{"compound": "P₀.₄₉Te₀.₃₁Se₀.₂ glass", "method": "ML-r2SCAN+rVV10", "remark": "a learned potential made the glass", "dens. [g/cm³]": 4.23}
{"compound": "Ta₀.₄₃Hf₀.₃₃Y₀.₂₄O₂.₁ glass", "method": "ML-r2SCAN+rVV10", "remark": "a learned potential made the glass", "dens. [g/cm³]": 7.91}
{"compound": "Te₀.₆₃Se₀.₃₃Ti₀.₀₄ glass", "method": "ML-r2SCAN+rVV10", "remark": "a learned potential made the glass", "dens. [g/cm³]": 5.31}
{"compound": "Ge₀.₄₉Se₀.₃₁Ga₀.₂ glass", "method": "ML-r2SCAN+rVV10", "remark": "a learned potential made the glass", "dens. [g/cm³]": 5.04}
{"compound": "Sb₀.₇₁Te₀.₁₆In₀.₁₃ glass", "method": "ML-r2SCAN+rVV10", "remark": "a learned potential made the glass", "dens. [g/cm³]": 6.23}
{"compound": "amorphous Al50Zr26Ta24 oxide", "method": "ML-r2SCAN+rVV10", "remark": "a learned potential made the glass", "dens. [g/cm³]": 5.35}
{"compound": "As₀.₄Pb₀.₃₈B₀.₂₂ glass", "method": "ML-r2SCAN+rVV10", "remark": "a learned potential made the glass", "dens. [g/cm³]": 6.91}
{"compound": "Ta₀.₇La₀.₁₉Si₀.₁₁O₂.₂₅ glass", "method": "ML-r2SCAN+rVV10", "remark": "a learned potential made the glass", "dens. [g/cm³]": 6.91}
{"compound": "amorphous Sb33S26Te41", "method": "ML-r2SCAN+rVV10", "remark": "a learned potential made the glass", "dens. [g/cm³]": 5.20}
{"compound": "Al₀.₅₂In₀.₃₆Zr₀.₁₂O₁.₅₆ glass", "method": "ML-r2SCAN+rVV10", "remark": "a learned potential made the glass", "dens. [g/cm³]": 4.90}
{"compound": "amorphous Zn56Si40Sr4 oxide", "method": "ML-r2SCAN+rVV10", "remark": "a learned potential made the glass", "dens. [g/cm³]": 3.97}
{"compound": "amorphous Zr65Si21Ba14 oxide", "method": "ML-r2SCAN+rVV10", "remark": "a learned potential made the glass", "dens. [g/cm³]": 4.81}